Within ML-r2SCAN+rVV10 with HSE06 band edges, the interface between TiN(001) and Sr-terminated SrSnO3(010) is found to have an electron barrier of -0.4 eV. Within ML-r2SCAN+rVV10 with HSE06 band edges, the interface between Al(111) and TiO2-terminated SrTiO3(001) is found to have an electron barrier of 0.1 eV. Within ML-r2SCAN+rVV10 with HSE06 band edges, the interface between Zn(0001) and rutile-structured TiO2(110) is found to have an electron barrier of 0.5 eV. the interface between Pt3Sn(111) and SrF2(110) was studied in ML-r2SCAN+rVV10 with HSE06 band edges, where its electron barrier equals 4.5 eV. Cd(0001) on ZnGa2O4(001) (spinel structure) was studied in ML-r2SCAN+rVV10 with HSE06 band edges, where its electron barrier equals 0.7 eV. Within ML-r2SCAN+rVV10 with HSE06 band edges, the interface between In(101) and Sb2O3(100) is found to have an electron barrier of 1.0 eV. Sb(0001) on ZrO2(210) (polar orthorhombic hafnia structure) was studied in ML-r2SCAN+rVV10 with HSE06 band edges, where its electron barrier equals 2.5 eV. Within ML-r2SCAN+rVV10 with HSE06 band edges, the interface between AgMg(110) and YF3(001) is found to have an electron barrier of 3.0 eV. the interface between Ag(001) and La-terminated La2SiO5(010) was studied in ML-r2SCAN+rVV10 with HSE06 band edges, where its electron barrier equals 2.5 eV. the interface between Re(0001) and BaO(001) was studied in ML-r2SCAN+rVV10 with HSE06 band edges, where its electron barrier equals 1.0 eV. the interface between Mo(110) and MgO(110) was studied in ML-r2SCAN+rVV10 with HSE06 band edges, where its electron barrier equals 2.6 eV. Within ML-r2SCAN+rVV10 with HSE06 band edges, the interface between Pb(001) and LiYF4(112) is found to have an electron barrier of 3.8 eV. Within ML-r2SCAN+rVV10 with HSE06 band edges, the interface between Cu3Au(111) and Bi2O3(010) is found to have an electron barrier of 1.3 eV. Within ML-r2SCAN+rVV10 with HSE06 band edges, the interface between Fe(110) and CaMoO4(001) is found to have an electron barrier of 0.7 eV. Nb(110) on Ta2O5(100) (B-type pentoxide structure) was studied in ML-r2SCAN+rVV10 with HSE06 band edges, where its electron barrier equals 0.8 eV. Ti(0001) on TiO2(110) (rutile structure) was studied in ML-r2SCAN+rVV10 with HSE06 band edges, where its electron barrier equals 0.3 eV.